## LiAlSi3C4 [Pmn21]
ML-DFT-r2SCAN results
ε∞ (r2SCAN): 6.54

## monoclinic Al1 O6 Sb1 Ti1 [C2/m]
ML-r2SCAN+U and HSE06 results
electronic dielectric constant: 4.19

## monoclinic In5 O12 Y3 [C2]
ML-DFT-r2SCAN results
ε∞ (r2SCAN): 4.15

## orthorhombic B2 O7 Si2 [Pnma]
ML-DFT-HSE06 results
electronic dielectric constant: 2.48

## Ni2Ti3O8 [C2/m]
ML-r2SCAN and HSE06 results
electronic dielectric constant: 4.97

## Ra2Sr2BiPO [I4mm]
ML-r2SCAN and r2SCAN+rVV10 results
electronic dielectric constant: 7.87

## monoclinic In2 O12 Ti5 [P2₁]
ML-DFT-r2SCAN results
electronic dielectric constant: 6.20

## rhombohedral Cs1 La1 Te2 [R3̄m]
ML-r2SCAN and r2SCAN+rVV10 results
electronic dielectric constant: 5.58